All values below are estimates from a machine-learned model of what the named method would give, not calculations or measurements. Some random noise has been added.

According to ML-HSE06, the neutral-state binding energy for Cl on a host lattice site as a nearest neighbour of Sb at a site normally held by Ge in Ge (Fd-3m) equals 1.4 eV.
The ML-HSE06 pairing energy (isolated neutral defects minus neutral pair, positive if bound) for Li on a host lattice site and Ti on the Si sublattice on neighbouring sites in silicon is 2.22 eV.
Based on ML-HSE06, the neutral-interstitial binding energy for a single C interstitial held at a vacancy with one Be on neighbouring lattice sites in Ge (Fd-3m) is estimated at about 4.6 eV.
We consider the V_Ge defect as a nearest neighbour of substitutional N on the Si site in SiGe, ordered as zinc blende (the real alloy is random), for which the ML-HSE06 binding energy (drop in energy from two distant neutral defects to one neutral pair) is about 1.9 eV.
ML-HSE06 | the vacancy-centred Te3V cluster in Ge (Fd-3m) with an extra Cl atom between lattice sites attached | interstitial trapping energy (energy before capture minus energy after, neutral charge states throughout) | 2.56 eV
Evaluating the neutral complex binding energy for the nearest-neighbour pair of a single Zn interstitial and Sb at a site normally held by Si in SiGe (F-43m) with ML-HSE06 gives 0.57 eV.
Question: For the SnC3V cluster in germanium, what is the overall cluster binding energy (all species neutral, positive when more stable than the fully separated parts) in ML-HSE06? Answer: 0.6 eV.
In this work, the pairing energy (isolated neutral defects minus neutral pair, positive if bound) for an interstitial Nb atom directly beside Ti at an interstitial site in Si (Fd-3m) at the ML-HSE06 level is 0.92 eV.
Within the ML-HSE06 approximation, the neutral binding energy (referenced to the two isolated neutral defects, positive if pairing is favoured) for Mn at an interstitial site directly beside the F-on-Ge substitution in SiGe, ordered as zinc blende (the real alloy is random) takes the value 2.7 eV.
Within the ML-HSE06 approximation, the defect-pair binding energy (all species neutral, positive for attraction) for an extra Ag atom between lattice sites and the Co_Ge substitutional defect in adjacent positions in the SiGe (F-43m) lattice takes the value 1.75 eV.
For the defect in Ge made by adding an extra Cr atom between lattice sites to the vacancy-centred Bi4V cluster, the ML-HSE06 neutral-interstitial binding energy is 0.8 eV.
What does ML-HSE06 give for the total binding energy (fully separated minus clustered, neutral charge states throughout) of a cluster of three Si and one P substituted next to a vacancy in germanium? 1.3 eV.
Using ML-HSE06, we find that the pair binding energy (neutral charge states, negative if unbound) for Ge (Fd-3m) containing one In atom in place of a host Ge atom and one Ru atom in an interstitial position as nearest neighbours is about 1.23 eV.
Estimated pairwise binding energy for the N-on-Si substitution and Bi on a host lattice site side by side in silicon (remark: all defects neutral) (ML-HSE06): 1.6 eV.
System: a pair of adjacent defects in SiGe, ordered as zinc blende (the real alloy is random) comprising Y occupying one Ge site and one Fe atom in an interstitial position; functional: ML-HSE06; defect binding energy (pair and separate parts all uncharged, positive means bound): about 2.10 eV.
Turning to F at a site normally held by Si and a substitutional Te atom on neighbouring sites in Si (Fd-3m), the ML-HSE06 binding energy (cost of moving the two defects far apart, all species neutral) amounts to 2.2 eV.
Using ML-HSE06, we find that the pair binding energy (neutral charge states, negative if unbound) for SiGe, ordered as zinc blende (the real alloy is random) with an extra Co atom between lattice sites sitting right next to Cr occupying one Ge site is about 1.4 eV.
ML-HSE06 neutral-pair binding energy for SiGe, ordered as zinc blende (the real alloy is random) with the Al interstitial sitting right next to Au substituting for Si: 2.82 eV.
